Surrogate-model predictions for known or invented materials (not calculations)

GeTeSe3 (P21/c) by ML-hybrid DFT (HSE06) → predicted band-gap energy 1.3 eV
Cu2RuPt7O11 (P-1) by ML-hybrid DFT (HSE06) → predicted band-gap energy 0.3 eV
Si12GeC13 (P1) by ML-hybrid DFT (HSE06) → predicted band-gap energy 3.0 eV
Fr2PoBr6 (Fm-3m) by ML-hybrid DFT (HSE06) → predicted band-gap energy 3.2 eV
CaGeSbS8 (P-3m1) by ML-hybrid DFT (HSE06) → predicted band-gap energy 0.0 eV
Li3Ti4AsO12 (R3) by ML-hybrid DFT (HSE06) → predicted band-gap energy 4.3 eV
Ca2NiSb2 (I-42d) by ML-hybrid DFT (HSE06) → predicted band-gap energy 0.0 eV
HfI2Cl2 (P2/c) by ML-hybrid DFT (HSE06) → predicted band-gap energy 3.4 eV
TiTa2Nb2S8 (P-6m2) by ML-hybrid DFT (HSE06) → predicted band-gap energy 0.0 eV
BiMnSe2 (R-3m) by ML-hybrid DFT (HSE06) → predicted band-gap energy 0.0 eV
Pb2As3O6Cl (Pnma) by ML-hybrid DFT (HSE06) → predicted band-gap energy 4.4 eV
Li2Mn2OF6 (P-1) by ML-hybrid DFT (HSE06) → predicted band-gap energy 3.3 eV